K3Ta2AsS11 (Cc), tantalum antisite on the arsenic site (TaAs)
functional: ML-HSE
remark: further charges may be stable
(0/+1) level relative to the valence band maximum: 1.2 eV

CaGaO(AlO3) (Pmma), chromium atom occupying an aluminum lattice site (CrAl)
functional: ML-HSE
remark: further charges may be stable
(0/+1) level relative to the valence band maximum: 2.0 eV

yttrium niobate (YNbO4) (C2/c), platinum atom occupying a niobium lattice site (PtNb)
functional: ML-HSE
remark: further charges may be stable
(0/+1) level relative to the valence band maximum: 1.2 eV

RbAsF6 (R-3), interstitial Rb
functional: ML-r2SCAN with HSE06 band edges
remark: further charges may be stable
(0/+1) level relative to the valence band maximum: 6.7 eV

C2H7GdO8S (P-1), bromine atom occupying an oxygen lattice site (BrO)
functional: ML-HSE
remark: further charges may be stable
(0/+1) level relative to the valence band maximum: 3.9 eV

Na2HfSi2O7 (P-1), palladium atom occupying a hafnium lattice site (PdHf)
functional: ML-DD-RSH-CAM
remark: further charges may be stable
(0/+1) level relative to the valence band maximum: 1.8 eV

TiSnO4 (I41md), Al on Sn's site
functional: ML-HSE
remark: further charges may be stable
(0/+1) level relative to the valence band maximum: 0.4 eV

Cu2HfTe3 (C2/m), Mg on Cu's site
functional: ML-HSE
remark: further charges may be stable
(0/+1) level relative to the valence band maximum: 0.4 eV

SrPb2O5 (Pnma), oxygen self-interstitial (O(i))
functional: ML-r2SCAN with HSE06 band edges
remark: further charges may be stable
(0/+1) level relative to the valence band maximum: 1.3 eV

C6H7BrN2O3Pb (P21/c), Cl on O's site
functional: ML-r2SCAN with HSE06 band edges
remark: further charges may be stable
(0/+1) level relative to the valence band maximum: 1.9 eV

Cs6Zn3CrHg2O10 (Fddd), chlorine atom occupying an oxygen lattice site (ClO)
functional: ML-r2SCAN+rVV10 with HSE06 band edges
remark: further charges may be stable
(0/+1) level relative to the valence band maximum: 1.5 eV

scandium tantalate (ScTaO4) (Pnc2), sodium atom occupying an oxygen lattice site (NaO)
functional: ML-HSE
remark: further charges may be stable
(0/+1) level relative to the valence band maximum: 4.6 eV